Machine-learning estimates, not calculations

- Si-I, Bi_Si-Cuᵢ: ML-DFT-HSE06 pair binding energy (energy released on pairing) for Bi_Si• + Cuᵢ• -> (Bi_Si-Cuᵢ)•• -0.39 eV
- monoclinic HfO2 (P21/c), Al on Hf's site next to Se on O's site: ML-estimated DFT-HSE06 pair binding energy (energy released on pairing) for Al_Hf′ + Se_O•••• -> (Al_Hf-Se_O)••• 3.54 eV
- ZnGaInO₄ (#10), Ca_Zn-W_In, ordered alloy structure: ML-predicted DFT-HSE06 (remark: shallow levels aren't counted) (+3/+2) level's depth below the conduction band minimum 0.93 eV
- alpha-Al₂O₃, Hf_Al-P_O: ML-estimated DFT-HSE06 pair binding energy (energy released on pairing) for Hf_Al• + P_O•• -> (Hf_Al-P_O)••• -0.31 eV
- CuAu-type GaInAs₂, Beᵢ-Nᵢ, ordered alloy structure: estimated DFT-HSE06 pair binding energy (energy released on pairing) for Beᵢ•• + Nᵢ′ -> (Beᵢ-Nᵢ)• 1.59 eV
- zinc-blende GaSb (#216), S_Sb-Se_Sb: surrogate DFT-HSE06 pair binding energy (energy released on pairing) for S_Sb• + Se_Sb• -> (S_Sb-Se_Sb)•• -0.09 eV
- zinc-blende InP (F-43m), Mg on In's site next to interstitial Ni: ML-estimated DFT-HSE06 pair binding energy (energy released on pairing) for neutral defects 0.98 eV
- 2H-WSe₂, Mg_W-Sr_W: ML-DFT-HSE06 (remark: shallow levels aren't counted) (−2/−3) level relative to the valence band maximum 1.3 eV
- bixbyite In2O3 (Ia-3), Sn on In's site next to interstitial Cu: estimated DFT-HSE06 pair binding energy (energy released on pairing) for Sn_In• + Cuᵢ• -> (Sn_In-Cuᵢ)•• -0.3 eV
- 2H-WS₂ (#194), Ga_W-Niᵢ: ML-DFT-HSE06 pair binding energy (energy released on pairing) for neutral defects 1.43 eV
- SnO₂ (#136), Geᵢ migration, rutile, net charge 0: ML-DFT-r2SCAN migration barrier 0.58 eV
- w-AlN, Hf_Al-Kᵢ: ML-estimated DFT-HSE06 (remark: shallow levels aren't counted) (+2/+1) level relative to the valence band maximum 4.15 eV